# Estimates from a network trained on simulations for possibly hypothetical materials (not calculations)

At the ML-HSE06 level, ZnPrAsS in R3m shows an ε_∞ of 8.6.
At the ML-r2SCAN level, Ra₁₆GeSb₂SeO₂₂ in Pnn2 shows a r2SCAN high-frequency relative permittivity of 3.88.
At the ML-r²SCAN+U and HSE06 level, Cr₅O₁₂ in C2 shows an ε_∞ of 4.45.
At the ML-r²SCAN+rVV10 and PBEsol+U level, ZnMnTe2 in P-4m2 shows an ε_∞ of 8.01.
According to ML-r2SCAN, CsNaCaI₃At in Pmc2₁ has a r2SCAN high-frequency relative permittivity of 3.30.
At the ML-r2SCAN level, Hg3BeS4 in P1 shows an ε_∞ of 7.85.
At the ML-HSE06 level, Lu₃CuO₅ in P31m shows an ε_∞ of 3.94.
According to ML-r2SCAN, CuNbF₆ in Fm3̄m has an ε_∞ of 4.51.
According to ML-r²SCAN and r²SCAN+rVV10, Sr₂₃Al₄Sn₃Sb₄P₁₈ in Ibam has an ε_∞ of 8.8.
At the ML-HSE06 level, V2NiF5 in P21/c shows an ε_∞ of 2.95.
At the ML-HSE06 level, C7H9NO3 in F222 shows an ε_∞ of 2.53.
At the ML-HSE06 level, NaCaPO₄ in Pnma shows an ε_∞ of 2.45.
According to ML-r2SCAN, KSmGdSbO6 in P1 has an ε_∞ of 3.70.
At the ML-r2SCAN level, In₄GeAs₂S in C2/c shows a r2SCAN high-frequency relative permittivity of 13.6.
According to ML-r2SCAN, La₂LuGeBi₃O₁₀ in P1̄ has a r2SCAN high-frequency relative permittivity of 5.21.
According to ML-r2SCAN, CaLa₄Se₂Cl₈F₂ in Fmm2 has an ε_∞ of 4.16.
According to ML-r2SCAN, CsVWO₆ in Imma has an ε_∞ of 5.97.
At the ML-HSE06 level, NiZrNb2O8 in C2/c shows an ε_∞ of 4.88.
According to ML-r²SCAN+U and HSE06, Y₂SrZrO₆ in P2₁/c has an ε_∞ of 3.80.
At the ML-r²SCAN and r²SCAN+rVV10 level, Rb3LaI6 in P42/m shows an ε_∞ of 3.23.
According to ML-r2SCAN, Li₃MgZrNb₃Cr₄O₂₄ in Pmm2 has an ε_∞ of 4.13.
At the ML-PBEsol+U level, Cu₂MoO₃ in C2/c shows an ε_∞ of 9.1.
At the ML-HSE06 level, Sr₁₄Mn₈SbW₇O₄₅ in P2₁/m shows an ε_∞ of 4.38.
At the ML-HSE06 level, PdSiS₃ in C2/m shows an ε_∞ of 6.02.
At the ML-r2SCAN level, MgCl2·12H2O in P21/c shows a r2SCAN high-frequency relative permittivity of 2.24.
According to ML-r2SCAN, Zn₃In₂Se₆ in R3 has a r2SCAN high-frequency relative permittivity of 6.66.
At the ML-r2SCAN level, DyCuO2 in R-3m shows a r2SCAN high-frequency relative permittivity of 4.68.
According to ML-HSE06, SrFeF₄ in I4/mcm has an ε_∞ of 2.21.
According to ML-r²SCAN+U and HSE06, Mo₂O₂F₃ in Cc has an ε_∞ of 5.46.
At the ML-HSE06, on the structure from r²SCAN+U level, Mn2ZrO4 in Imma shows an ε_∞ of 4.06.
According to ML-r2SCAN, Pr17Dy6LuO36 in P1 has a r2SCAN high-frequency relative permittivity of 3.93.
At the ML-r2SCAN level, Ta₂NiO₄Se₂ in P6₃/mmc shows a r2SCAN high-frequency relative permittivity of 8.9.